- Dy2ReB6 [Pbam]: ML-DFT (r2SCAN) plasma energy ħω_p 2.15 eV
- Lu2In7Bi24 [I422], pair of Bi_In and In_Bi antisite defects, charge: 0: ML-r²SCAN+rVV10 total energy change on exchanging the positions of two nearby atoms 0.01 eV